Estimated by a model fitted to DFT

monoclinic HfO2 (P21/c), In on Hf's site next to interstitial O; ML-estimated HSE (remark: shallow levels aren't counted); transition level above valence band (+2/+1): 0.34 eV